Neural-network predictions for real and hypothetical materials (not simulated directly):

We ran ML-r2SCAN+rVV10 with HSE06 band edges on monoclinic MgGeO$_{3}$(110) with a SiO$_{2}$(110) [I$\bar{4}$2d] overlayer and found that its barrier height for holes going from the film to the substrate is -1.12 eV.